Output of a DFT surrogate for materials that may not exist (not calculations).

* La5Ge (R-3m): ML-DFT (r2SCAN) predicted VBM–CBM gap 0.0 eV
* GaAl2P3 (I-4m2): ML-DFT (r2SCAN) predicted VBM–CBM gap 1.8 eV
* Ga2Pd2InAu (P-3m1): ML-DFT (r2SCAN) predicted VBM–CBM gap 0.0 eV
* HfP2 (C2/m): ML-DFT-PBEsol predicted VBM–CBM gap 0.0 eV
* Mn3Hf5Ce2Te12Se8 (Pc): ML-r2SCAN+rVV10 predicted VBM–CBM gap 0.0 eV
* La11MgBi2As2Pb6 (Immm): ML-DFT (r2SCAN) predicted VBM–CBM gap 0.0 eV
* C9H11BrOS (P-1): ML-r2SCAN+rVV10 predicted VBM–CBM gap 3.4 eV
* Cu2AsS4 (I41/a): ML-DFT (r2SCAN) predicted VBM–CBM gap 0.0 eV
* Au4Gd2O9 (C2221): ML-DFT (r2SCAN) predicted VBM–CBM gap 1.5 eV
* Ir3CdPb4O14 (R-3m): ML-DFT (r2SCAN) predicted VBM–CBM gap 0.0 eV
* ErLiCl4 (P2/c): ML-r2SCAN+rVV10 (remark: 4f levels left out) predicted VBM–CBM gap 5.3 eV
* VW4Mo3 (Immm): ML-DFT (r2SCAN) predicted VBM–CBM gap 0.0 eV